# Estimates from a network trained on simulations for real and hypothetical materials (not simulated directly)

Compound; Theory; Remark; Separation work [J/m2]
Pm-3m RbCaF3(100) on P-3m1 Ti2O(01-11); ML-r²SCAN+rVV10; this method failed a lab check; 1.07
Ge3N4(10-10) deposited on La2SiO5(10-1); ML-r²SCAN+rVV10; this method failed a lab check; 1.65
I4/mmm Pt2Si(112) on F-43m InP(100); ML-r²SCAN+rVV10; this method failed a lab check; 2.10
MgAl2Se4(0001) deposited on Cu2GeSe3(010); ML-r²SCAN+rVV10; this method failed a lab check; 0.20
BaS(100) deposited on PdSe(110); ML-r²SCAN+rVV10; this method failed a lab check; 0.55
Hf5Te4(110) deposited on Cu2ZnGeSe4(103); ML-r²SCAN+rVV10; this method failed a lab check; 0.95
SrO(100) deposited on Bi2GeO5(100); ML-r²SCAN+rVV10; this method failed a lab check; 1.14
ZrB2(11-20) deposited on SrBi2Ta2O9(100), coincidence cell 2; ML-r²SCAN+rVV10; this method failed a lab check; 2.94